Machine-learning estimates, not calculations

4H-SiC, gold–tin complex (Au_{C}–Sn_{C}) by ML-estimated DFT-HSE06 (remark: shallow levels aren't counted) -> double donor level (2+/1+) above E_v 0.41 eV
bixbyite In2O3 (Ia-3), lanthanum–nitrogen complex (La_{In}–N_{O}) by ML-predicted DFT-HSE06 -> E_bind (positive = bound) for neutral defects -0.16 eV
tetragonal ZrO2, diffusion of the Ga_{Zr}-V_{Zr} complex, net charge -5 by ML-DFT-HSE06 -> migration barrier 2.62 eV
alpha-quartz SiO2 (P3221), Ga on O's site next to P on Si's site by estimated DFT-HSE06 (remark: shallow levels aren't counted) -> triple donor level (3+/2+) above E_v 1.1 eV